# A fitted model's guesses for real and hypothetical materials (not calculations)

Formula & Functional & Areal energy density of the interface [J/m^2] \\
\hline
LaPt5/β-Ga2O3 (010) metal-semiconductor junction & ML-r2SCAN & 0.99 \\
CaSi2 on H-terminated diamond(001) & ML-r2SCAN & 0.89 \\
samarium/gallium arsenide (110) metal-semiconductor junction & ML-r2SCAN & -3.31 \\
ErSi on InAlAs2(001) & ML-r2SCAN & -0.24 \\
YCu5/zinc oxide (10-10) metal-semiconductor junction & ML-r2SCAN & -1.36 \\
Pd2Ga/O-terminated diamond (111) metal-semiconductor junction & ML-r2SCAN & -1.83 \\
nickel disilicide/N-terminated diamond (110) metal-semiconductor junction & ML-r2SCAN & 4.80 \\
MgY/InGaAs2 (110) metal-semiconductor junction & ML-r2SCAN & -2.11 \\
Pd3B/aluminum nitride (10-10) metal-semiconductor junction & ML-r2SCAN & 1.98 \\
RhPb2/germanium (001) metal-semiconductor junction & ML-r2SCAN & 0.47 \\
HfNi2Si2/gallium arsenide (001) metal-semiconductor junction & ML-r2SCAN & 1.07 \\
YSn3/β-Ga2O3 (010) metal-semiconductor junction & ML-r2SCAN & -0.57 \\
ErSi on SiGe(001) & ML-r2SCAN & 0.86 \\
NiGa on GaN(0001) & ML-r2SCAN & 1.42 \\
Rh2Si/zinc sulfide (001) metal-semiconductor junction & ML-r2SCAN & 1.39 \\
Pd2Ge/aluminum nitride (10-10) metal-semiconductor junction & ML-r2SCAN & 2.42 \\